{"formula": "Hf3P4", "sg": "P-3m1", "xc": "ML-r2SCAN+rVV10", "estimated band gap [eV]": 0.0}
{"formula": "rhombohedral GdPrBr6", "sg": "R3, rhombohedral", "xc": "ML-r²SCAN", "bulk modulus [GPa]": 9}
{"formula": "tetragonal ThPtTe", "sg": "P4/nmm, tetragonal", "xc": "ML-r2SCAN+rVV10", "shear modulus [GPa]": 26}
{"formula": "tetragonal Pd2La2AsPS2", "sg": "P4mm, tetragonal", "xc": "ML-r²SCAN", "remark": "without LO-TO splitting", "highest zone-center phonon [cm-1]": 330}
{"formula": "film of Ca (110) (Fm-3m) on RuSb2 (110) (Pnnm)", "xc": "ML-r2SCAN+rVV10 with HSE06 band edges", "remark": "this method failed a lab check", "electron barrier [eV]": -0.1}
{"formula": "orthorhombic Ba2GeTe4", "sg": "Ama2, orthorhombic", "case": "(1 0 0) face", "xc": "ML-r²SCAN", "ionization potential [eV]": 4.6}
{"formula": "rhombohedral Al4Ga4Cu3Ni", "sg": "R3m, rhombohedral", "xc": "ML-r²SCAN", "plasma frequency [eV]": 7.3}
{"formula": "orthorhombic AlInSi", "sg": "Cmcm, orthorhombic", "case": "(1 1 1) face", "xc": "ML-r²SCAN", "work function [eV]": 4.1}
{"formula": "monoclinic Pt6CsO4N4", "sg": "P2_1/m, monoclinic", "xc": "ML-r²SCAN", "bulk modulus [GPa]": 90}
{"formula": "Ba2MnO3Br2", "sg": "Pnma", "xc": "ML-r²SCAN", "estimated band gap [eV]": 1.4}
{"formula": "orthorhombic zinc indate", "sg": "Pnma, orthorhombic", "case": "(1 0 0) face", "xc": "ML-r²SCAN", "ionization potential [eV]": 6.0}
{"formula": "monoclinic Ti4NSe5", "sg": "C2/m, monoclinic", "case": "(1 1 -2) face", "xc": "ML-r²SCAN", "work function [eV]": 4.8}